Q: What does ML-r²SCAN+rVV10 give for a pair of Ni_Ga and Ga_Ni antisite defects in GaNiSSb (space group No. 160) (charge: 0)?
A: The energy required to interchange two atoms on nearby lattice sites is 1.75 eV.

Q: What does ML-HSE06 give for Ac2Ba2O5 (space group No. 64)?
A: The predicted band gap Eg is 4.54 eV.

Task: estimate the ML-r²SCAN+rVV10 result for Ca2Cd2Na3Rb3Se12Ta2 (space group No. 12).
Answer: me* 1.48 mₑ

Task: estimate the ML-r2SCAN result for B9Cs4S9 (space group No. 2).
Answer: mean linear CTE at 300 K 25.0 10⁻⁶/K

Task: estimate the ML-r²SCAN+rVV10, quasi-harmonic to first order result for CN4Nb3 (space group No. 86).
Answer: mean linear thermal expansion coefficient at 300 K from r2SCAN 5.3 10⁻⁶/K

Task: estimate the ML-r2SCAN result for Au2CdSi (space group P21/m).
Answer: E_f -0.05 eV atom⁻¹

Q: What does ML-r2SCAN give for Al11In4(010) surface (space group No. 2)?
A: The workfunction is 4.09 eV.

Q: What does ML-r2SCAN give for AuGa2Y (space group No. 123)?
A: The E_f is -0.59 eV atom⁻¹.

Task: estimate the ML-r²SCAN+U result for the (10-10) surface of Sr4ZnO6 (space group R-3c) (from the bulk band edges).
Answer: ionization energy 3.07 eV

Q: What does ML-r²SCAN+rVV10 give for HfPt2 (space group No. 63)?
A: The ωp is 4.29 eV.

Task: estimate the ML-r2SCAN result for the V_{Sc}^{×} defect in Al7O12Sc (space group No. 161) (Sc-rich limit).
Answer: formation enthalpy 14.29 eV

Q: What does ML-HSE06 give for Ga3N8Sr8 (space group No. 12)?
A: The predicted band gap Eg is 0.00 eV.